Values estimated by a neural network for real and hypothetical materials (not calculations).

Rh₂Ge₃Se₃ (space group R3̄), hydrogen interstitial defect, optimal growth conditions for forming the defect | ML-r2SCAN with HSE06 band edges (remark: further charges may be stable) | E_f(q = -1, EF = E_VBM) 1.75 eV
vanadium palladium selenide (V₂Pd₃Se₈) (space group Pbam), palladium-on-vanadium antisite, optimal growth conditions for forming the defect | ML-r2SCAN with HSE06 band edges (remark: further charges may be stable) | E_f(q = -1, EF = E_VBM) 2.28 eV
CaSn(AsO₄)₂ (space group C2/m), oxygen self-interstitial, optimal growth conditions for forming the defect | ML-r2SCAN with HSE06 band edges (remark: further charges may be stable) | E_f(q = -1, EF = E_VBM) 6.24 eV
HfSe2 (space group P63/mmc), Mo on Hf's site, in the growth that favours it most | ML-r2SCAN+rVV10 with HSE06 band edges (remark: further charges may be stable) | E_f(q = -1, EF = E_VBM) 1.76 eV
ordered MgTe₀.₇₅Se₀.₂₅ (space group R3m), nitrogen at the tellurium position, optimal growth conditions for forming the defect | ML-r2SCAN+rVV10 with HSE06 band edges (remark: further charges may be stable) | E_f(q = -1, EF = E_VBM) 2.72 eV
strontium sulfide (SrS) (space group Fm3̄m), arsenic at the sulfur position, optimal growth conditions for forming the defect | ML-r2SCAN+rVV10 with HSE06 band edges (remark: further charges may be stable) | E_f(q = -1, EF = E_VBM) 2.72 eV
Mg₄P₆O₁₂S (space group I4̄3m), hydrogen interstitial defect, optimal growth conditions for forming the defect | ML-r2SCAN with HSE06 band edges (remark: further charges may be stable) | E_f(q = -1, EF = E_VBM) 5.57 eV
aluminum tungsten oxide (Al₆WO₁₂) (space group R3̄), missing aluminum atom, optimal growth conditions for forming the defect | ML-r2SCAN with HSE06 band edges (remark: further charges may be stable) | E_f(q = -1, EF = E_VBM) 7.32 eV